Estimates for ideal, clean interfaces

## PdCoO2(01-15) (R-3m)/CdS(11-20) (P6_3mc) interface
ML-r2SCAN+rVV10 results
remark: this method failed a lab check: work of separation
work of separation: 1.34 J/m²

## NbPd3(001) (I4/mmm)/MgIn2S4(100) (Fd-3m) interface
ML-r2SCAN+rVV10 results
remark: this method failed a lab check: work of separation
work of separation: 2.34 J/m²

## Cr5B3(101) (I4/mcm)/Pd(111) (Fm-3m) interface
ML-r2SCAN+rVV10 results
work of separation: 4.92 J/m²

## TiIr3(100) (Pm-3m)/HfB12(111) (Fm-3m) interface
ML-r2SCAN+rVV10 results
work of separation: 6 J/m²

## rhombohedral perovskite-structured LaAlO3(11−20) covered by Re(0001)
ML-r2SCAN+rVV10 results
remark: this method failed a lab check: a work of adhesion's change between two substrates
work of separation: 1.48 J/m²

## Si(110) (Fd-3m)/TlBr(100) (Pm-3m) interface
ML-r2SCAN+rVV10 results
work of separation: 0.74 J/m²

## P63/mmc PtSb(10-11) on Pm-3m KTaO3(110)
ML-r2SCAN+rVV10 results
remark: this method failed a lab check: work of separation
work of separation: 0.74 J/m²

## molybdenum disilicide-structured WSi2(001) covered by Pt3Sn(111)
ML-r2SCAN+rVV10 results
remark: this method has passed no lab check, and failed one on pairs that react
work of separation: 3.56 J/m²

## Ta5N6(0001) (P6_3/mcm)/MoTe2(0001) (P6_3/mmc) interface
ML-r2SCAN+rVV10 results
remark: this method failed a lab check: work of separation
work of separation: 1.29 J/m²

## La2Hf2O7(110) (Fd-3m)/Cu2ZnGeS4(110) (I-42m) interface
ML-r2SCAN+rVV10 results
work of separation: 0.55 J/m²

## B-type pentoxide-structured Nb2O5(100) covered by Ni(111)
ML-r2SCAN+rVV10 results
remark: this method failed a lab check: a work of adhesion's change between two substrates
work of separation: 1.33 J/m²

## Ag(110) (Fm-3m)/AcH2(110) (Fm-3m) interface
ML-r2SCAN+rVV10 results
work of separation: 1.83 J/m²

## MnTiO3(01-12) (R-3)/Bi2SiO5(100) (Cmc2_1) interface
ML-r2SCAN+rVV10 results
work of separation: 1.9 J/m²

## TiAl-terminated antiperovskite-structured Ti3AlN(111) covered by Ba(110)
ML-r2SCAN+rVV10 results
remark: this method has passed no lab check, and failed one on pairs that react
work of separation: 1.73 J/m²

## Fm-3m Ac(111) on Pnma SrY2O4(100)
ML-r2SCAN+rVV10 results
remark: this method failed a lab check: work of separation
work of separation: 1.22 J/m²

## Nd2O2Te(103) (I4/mmm)/ZrO2(110) (Fm-3m) interface
ML-r2SCAN+rVV10 results
work of separation: 1.32 J/m²